Surrogate-model predictions

cubic Al(111) on top of orthorhombic CuSe2(010)
functional: surrogate r²SCAN+rVV10
work of separation W_sep: 1.37 J m⁻²

orthorhombic KNbO3(100) on top of cubic SrTiO3(100)
functional: surrogate r²SCAN+rVV10
work of separation W_sep: 1.11 J m⁻²

cubic ZnSe(110) on top of rhombohedral RbLaSe2(10-14)
functional: surrogate r²SCAN+rVV10
work of separation W_sep: 0.32 J m⁻²

Pmmn CuTe(001) on P4/mmm MnIr(112)
functional: surrogate r²SCAN+rVV10
work of separation W_sep: 1.48 J m⁻²